| Formula | Symmetry | Theory | Shear modulus [GPa] |
|---|---|---|---|
| La3Pd2Tl3 | Ccce | ML-r2SCAN meta-GGA | 20.3 |
| Sn5O6S2 | P-3m1, no. 164 | ML-r2SCAN meta-GGA | 18.4 |
| YGaTe2IrRh3 | Cmmm, no. 65 | ML-r2SCAN meta-GGA | 48.9 |
| Lu6Co5Ag intermetallic | Immm, no. 71 | ML-r2SCAN meta-GGA | 55 |